Estimated by a model fitted to DFT

orthorhombic SrZnO2(001)/tetragonal SnO2(101) interface | estimated r2SCAN+rVV10 | work of separation 2.28 J m-2
rhombohedral Pt2Te3(0001)/W(110) (Im-3m) interface | estimated r2SCAN+rVV10 | work of separation 2.02 J m-2
tetragonal VNi3(001)/monoclinic TaSe3(10-2) interface | estimated r2SCAN+rVV10 | work of separation 2.42 J m-2
cubic Cr(100)/hexagonal Ti2GaN(0001) interface | estimated r2SCAN+rVV10 | work of separation 3.55 J m-2